Estimates from a network trained on simulations for known or invented materials.

crystal & method & remark & electron barrier [eV] \\
\hline
amorphous Si0.8Ge0.2O2 on Si & ML-r²SCAN with hybrid band edges & a learned potential made the glass; this method failed a lab check & 2.49 \\
a-Al0.6P0.4O1.9 gate dielectric on 4H-SiC & ML-r²SCAN with hybrid band edges & a learned potential made the glass; this method failed a lab check & 2.56 \\
a-Be0.6Mg0.4S0.73N0.18 gate dielectric on monolayer MoS2 & ML-r²SCAN with hybrid band edges & a learned potential made the glass; this method failed a lab check & 2.54 \\
a-Si0.8Nb0.2O2.1 gate dielectric on monolayer WSe2 & ML-r²SCAN with hybrid band edges & a learned potential made the glass; this method failed a lab check & 0.83 \\
amorphous SmCoO3 on Si & ML-r²SCAN with hybrid band edges & a learned potential made the glass; this method failed a lab check; 4f levels left out & 0.88 \\
a-Hf2Ta2O9 gate dielectric on GaN & ML-r²SCAN with hybrid band edges & a learned potential made the glass; this method failed a lab check & 1.54 \\
a-Ti0.5Si0.5O1.07N0.46 gate dielectric on Ge & ML-r²SCAN with hybrid band edges & a learned potential made the glass; this method failed a lab check & 1.65 \\
a-Y0.9Ti0.1O0.94N0.4 gate dielectric on GaN & ML-r²SCAN with hybrid band edges & a learned potential made the glass; this method failed a lab check & 0.97 \\
amorphous Ta0.9Al0.1O2.4 on SiGe & ML-r²SCAN with hybrid band edges & a learned potential made the glass; this method failed a lab check & 0.98 \\
a-Ti0.6Sc0.4O1.8 gate dielectric on GaN & ML-r²SCAN with hybrid band edges & a learned potential made the glass; this method failed a lab check & 0.90 \\
a-Ti0.8Mg0.2O1.8 gate dielectric on 4H-SiC & ML-r²SCAN with hybrid band edges & a learned potential made the glass; this method failed a lab check & -0.35 \\
amorphous Lu2Zr2O7 on 4H-SiC & ML-r²SCAN with hybrid band edges & a learned potential made the glass; this method failed a lab check & 0.35 \\